Learned estimates of DFT results for real and hypothetical materials (not first-principles results).

Task: estimate the ML-DFT-r2SCAN result for HfWB3 (C2/m).
Answer: bulk modulus (K) 291 GPa